Estimates, from a fitted model

Table. ML-estimated longitudinal sound velocity [km/s].
EuSiN2, 6.2
Ca0.074Zn0.666Al1.99Fe0.18Mg0.08O4 (Fd-3m), 8.9
FeIn7S12, 4.44
V5Sn3, 5.00
Eu2Sc2MnO8, 6.6
Y2Pt12P7, 4.30
CaTe0.73Se0.27, 4.32
HgSiSb2, 3.59
Ba0.42Ni4Sb8.1Sn3.9, 4.20
La3Al5O12, 7.1
Nd3Al5O12, 7.5
Ba0.92Ni4Sb9.4Sn2.6, 4.18
Cu1.21Pd0.712Au0.0702Pt0.0078, 4.53
BeSr2Sb2, 3.92
CrNiSeO, 4.94
Sr3Cr2(SiO4)3, 7.3